ML-r2SCAN+D4 gives Mg15ZnS16 (Im-3m, #229) an enthalpy of formation of -1.63 eV/atom.
ML-r2SCAN+rVV10 predicts that cubic lanthanum monosulfide (100)/cubic germanium(100), fit 2 (remark: this method failed a lab check) has an ideal work of separation (W_sep) of 1.59 J/m².
ML-r²SCAN predicts that a dilute Sb impurity in bcc V has a solution energy E_sol (elemental solute reference) of -0.88 eV.
ML-r2SCAN+U predicts that PaNbCr2Si2O12 (Cmm2, #35) has an electron effective mass of 7.0 m0.
ML-r²SCAN predicts that CaPt3Cu2 (Cmmm) has a predicted E_gap of 0.00 eV.
ML-r2SCAN+U predicts that ScMoO4 (Pbcn, #60) has an electron effective mass of 2.22 m0.
ML-r2SCAN+D3 gives amorphous La11Ta7Se82 (remark: a learned potential made the glass) a ΔE_f of -0.43 eV/atom.
ML-r2SCAN+rVV10 gives Pd(111) on NiSi2(111) (fluorite structure) (remark: this method failed a lab check) a separation work of 3.97 J/m².